compound & space group & theory & shear modulus [GPa] \\
\hline
In12MgY3 & P4/mmm, no. 123 & ML-r²SCAN & 22 \\
Ag3Br3F & Cmcm, no. 63 & ML-r2SCAN+rVV10 & 8 \\
MgPt3Sc4 & P4/mmm, no. 123 & ML-r²SCAN & 39 \\
Ag2Co2Zn7 & P-1, no. 2 & ML-r²SCAN & 37 \\
Al3Ge8La & P4/mmm, no. 123 & ML-r²SCAN & 38 \\
Nd3BiO6 & Ia-3 & ML-r²SCAN & 46 \\
TaAs3 & C2/m & ML-r²SCAN & 71 \\
Li2O7U2 & P-1, no. 2 & ML-r²SCAN & 34 \\
Ta4W & I4/m, no. 87 & ML-r²SCAN & 74 \\
Mg3CuGa2Pd3 & P-62m & ML-r²SCAN & 38 \\
ordered Hg0.75Zn0.25Se & P3m1, no. 156 & ML-r2SCAN+rVV10 & 15 \\
YCoSi2 & P21/m & ML-r²SCAN & 73 \\